Ca3SnO in Pm-3m was studied in ML-r2SCAN, where its absorption of a small sphere in water (400 to 700 nm) equals 9.1 μm²/μm³.
Within ML-r2SCAN, Au₄Ga₂Sc in Cmmm is found to have an absorption of a small sphere in water (400 to 700 nm) of 17.7 μm²/μm³.
Within ML-r2SCAN, MnPu₂Si₃ in P6₃/mmc is found to have an absorption of a small sphere in water (400 to 700 nm) of 13.4 μm²/μm³.
LaMg₂ in Imma was studied in ML-r2SCAN, where its absorption of a small sphere in water (400 to 700 nm) equals 24.2 μm²/μm³.
Within ML-r2SCAN, Al₅BaGaRh in Imm2 is found to have an absorption of a small sphere in water (400 to 700 nm) of 13.9 μm²/μm³.
Au₄Ba₁₀CaCu₄La in P4̄3m was studied in ML-r2SCAN, where its absorption of a small sphere in water (400 to 700 nm) equals 39.7 μm²/μm³.
C₂In₅Lu₂₀N₃Sn₅ in Cmcm was studied in ML-r2SCAN, where its absorption of a small sphere in water (400 to 700 nm) equals 15.5 μm²/μm³.
Within ML-r2SCAN, Au₄Ga₁₄Ir₂Mg in R3̄m is found to have an absorption of a small sphere in water (400 to 700 nm) of 13.1 μm²/μm³.
Ta₂TiW in P4/mmm was studied in ML-r2SCAN, where its absorption of a small sphere in water (400 to 700 nm) equals 14.6 μm²/μm³.
Within ML-r2SCAN, Au₂In₅Pd₂ in P1̄ is found to have an absorption of a small sphere in water (400 to 700 nm) of 14.5 μm²/μm³.
B₂Fe₂OsY in P6₄22 was studied in ML-r2SCAN, where its absorption of a small sphere in water (400 to 700 nm) equals 13.4 μm²/μm³.
Hf₃N₅NbTi in Cm was studied in ML-r2SCAN, where its absorption of a small sphere in water (400 to 700 nm) equals 38.4 μm²/μm³.
Rb4SiGePt4 in R-3m was studied in ML-r2SCAN, where its absorption of a small sphere in water (400 to 700 nm) equals 20.9 μm²/μm³.
Cu₃Mg₄Rh in P4/mmm was studied in ML-r2SCAN, where its absorption of a small sphere in water (400 to 700 nm) equals 19.5 μm²/μm³.
Ag₃Fe₃N₅Ti₆ in Pbca was studied in ML-r2SCAN, where its absorption of a small sphere in water (400 to 700 nm) equals 15.2 μm²/μm³.
Within ML-r2SCAN, Au₂YZr in P4/mmm is found to have an absorption of a small sphere in water (400 to 700 nm) of 24.8 μm²/μm³.
As₂BaNiRh in I4̄m2 was studied in ML-r2SCAN, where its absorption of a small sphere in water (400 to 700 nm) equals 21.7 μm²/μm³.
Mg3Rh4In in P4/mmm was studied in ML-r2SCAN, where its absorption of a small sphere in water (400 to 700 nm) equals 22.8 μm²/μm³.
Ga₅Pd₂Y₄ in P2/m was studied in ML-r2SCAN, where its absorption of a small sphere in water (400 to 700 nm) equals 20.4 μm²/μm³.
BaGa₄Pt₂ in Immm was studied in ML-r2SCAN, where its absorption of a small sphere in water (400 to 700 nm) equals 22.2 μm²/μm³.
Within ML-r2SCAN, Fe₂₂Mo₂Pt₄TaY₃ in P6₃/mmc is found to have an absorption of a small sphere in water (400 to 700 nm) of 12.8 μm²/μm³.
Within ML-r2SCAN+rVV10, BiOSr₄Te in Cmcm is found to have an absorption of a small sphere in water (400 to 700 nm) of 6.27 μm²/μm³.
C₃Hf₂Hg₂Zr₂ in P3̄m1 was studied in ML-r2SCAN, where its absorption of a small sphere in water (400 to 700 nm) equals 17.6 μm²/μm³.
Within ML-r2SCAN, Al₅YZr₂ in Immm is found to have an absorption of a small sphere in water (400 to 700 nm) of 13.0 μm²/μm³.
Al₃Co₃Fe₃Mn₂Ni₁₃ in I4̄m2 was studied in ML-r2SCAN, where its absorption of a small sphere in water (400 to 700 nm) equals 13.9 μm²/μm³.
Within ML-r2SCAN, Ca3Li7Zn4 in C2/m is found to have an absorption of a small sphere in water (400 to 700 nm) of 43.2 μm²/μm³.
Within ML-r2SCAN, IrPd₁₂Pt₃Sb₁₆ in P3̄m1 is found to have an absorption of a small sphere in water (400 to 700 nm) of 19.3 μm²/μm³.
Within ML-r2SCAN, CrMg₂Zn in P4/mmm is found to have an absorption of a small sphere in water (400 to 700 nm) of 15.1 μm²/μm³.
CuDy₂Rh₃Sn₄ in P4̄m2 was studied in ML-r2SCAN, where its absorption of a small sphere in water (400 to 700 nm) equals 23.6 μm²/μm³.
Al₂Cu₃Hg₃S₁₀Tl₂ in P4/m was studied in ML-r2SCAN, where its absorption of a small sphere in water (400 to 700 nm) equals 4.54 μm²/μm³.
Within ML-r2SCAN, Ta₆W in R3̄ is found to have an absorption of a small sphere in water (400 to 700 nm) of 16.4 μm²/μm³.
Within ML-r2SCAN, Ba₂IrRh in R3m is found to have an absorption of a small sphere in water (400 to 700 nm) of 16.0 μm²/μm³.